Estimates, from a fitted model

Columns: ML-estimated band gap [eV]; ML-estimated formation enthalpy [eV/at.]
NaYTe2, 2.29 -1.5
MnC1.96O0.04S2N2 (C2/m, no. 12), 4.22 -0.05
CuInSe1.54S0.46, 1.10 -0.53
CsPdBr3, 1.85 -1.2
TlSc(SeS3)2 (Pnma, no. 62), 1.76 -0.61
Hg0.97Ca0.03O, 2.26 -0.54
AgTl1.7Ti0.3I3, 1.79 -0.55
BaCdGeSe4, 2.55 -1.1
Ta3Ga3HgO13, 3.97 -2.5
Rb2SnI0.23Br5.77, 2.59 -1.4
Ca3Ti1.6Y0.4Si3O12, 2.88 -3.4
In2Te2.25Se0.75, 1.09 -0.49
lithium aluminum disulfide (Pna21, no. 33), 4.97 -1.5
LaHg2H7 (P41212, no. 92), 3.03 -0.16
Br5K2Tb, 4.76 -2.1
MgZrNb2P2O13, 3.66 -2.9